# Neural-network predictions for materials that may not exist (not simulated directly)

Formula  Functional  Result
film of ZrH2(112) on W2B(211)  ML-r²SCAN+rVV10  Φ(ZrH2) − Φ(W2B) -1.83 eV
film of Li(110) on RuAl(110), lattice match 2  ML-r²SCAN+rVV10  Φ(Li) − Φ(RuAl) -1.57 eV
film of Pd3Sn(100) on RhSi(100), lattice match 2  ML-r²SCAN+rVV10  Φ(Pd3Sn) − Φ(RhSi) 0.32 eV
film of NbSb2(10-1) on monoclinic MoO2(010)  ML-r²SCAN+rVV10  Φ(NbSb2) − Φ(MoO2) -1.19 eV
film of Ti3AlN(110) on ZrTe2(0001)  ML-r²SCAN+rVV10  Φ(Ti3AlN) − Φ(ZrTe2) -1.52 eV
film of AlB2-type YSi2(10-10) on VNi3(112), lattice match 4  ML-r²SCAN+rVV10  Φ(YSi2) − Φ(VNi3) -0.54 eV
Pm-3m YbIn(110) on P-3m1 HfTe2(0001)  ML-r²SCAN+rVV10  Φ(YbIn) − Φ(HfTe2) -1.37 eV
Pnma Pt2Ge3(100) on Fm-3m Cu(111), fit 2  ML-r²SCAN+rVV10  Φ(Pt2Ge3) − Φ(Cu) -0.22 eV
film of MgCu2(111) on PtTe2(0001), lattice match 2  ML-r²SCAN+rVV10  Φ(MgCu2) − Φ(PtTe2) -0.14 eV
I-43d Cu15Si4(110) on P42/mnm MoO2(101)  ML-r²SCAN+rVV10  Φ(Cu15Si4) − Φ(MoO2) 0.94 eV
film of Sn(110) on WSi2(001)  ML-r²SCAN+rVV10  Φ(Sn) − Φ(WSi2) -0.12 eV
film of Ta2Te3(20-1) on PaAs(100)  ML-r²SCAN+rVV10  Φ(Ta2Te3) − Φ(PaAs) 1.55 eV
P6222 NbSi2(0001) on Cmcm ZrSi2(021)  ML-r²SCAN+rVV10  Φ(NbSi2) − Φ(ZrSi2) -0.79 eV
film of Al(110) on Pd2Si(10-10), lattice match 4  ML-r²SCAN+rVV10  Φ(Al) − Φ(Pd2Si) -0.52 eV
film of TiAl3(101) on WC(10-10)  ML-r²SCAN+rVV10  Φ(TiAl3) − Φ(WC) -1.07 eV
film of Sr3SnO(100) on NiAl(110)  ML-r²SCAN+rVV10  Φ(Sr3SnO) − Φ(NiAl) -1.87 eV
film of TmIn3(100) on Mo2GaC(10-10), lattice match 3  ML-r²SCAN+rVV10  Φ(TmIn3) − Φ(Mo2GaC) -0.61 eV
film of Cu(110) on MgAu(110)  ML-r²SCAN+rVV10  Φ(Cu) − Φ(MgAu) 0.32 eV
Pmmn Cu3Sn(021) on Fm-3m Au(111), fit 2  ML-r²SCAN+rVV10  Φ(Cu3Sn) − Φ(Au) -0.66 eV
film of α-W(110) on LaRh(010)  ML-r²SCAN+rVV10  Φ(W) − Φ(LaRh) 2.16 eV
film of CrSb(10-10) on LaB6(111), lattice match 2  ML-r²SCAN+rVV10  Φ(CrSb) − Φ(LaB6) 0.97 eV
film of Mg(0001) on CrO2(101)  ML-r²SCAN+rVV10  Φ(Mg) − Φ(CrO2) -2.08 eV
film of Ta2Si(101) on Cr(100)  ML-r²SCAN+rVV10  Φ(Ta2Si) − Φ(Cr) 0.20 eV
film of K(100) on TiAl(101)  ML-r²SCAN+rVV10  Φ(K) − Φ(TiAl) -2.13 eV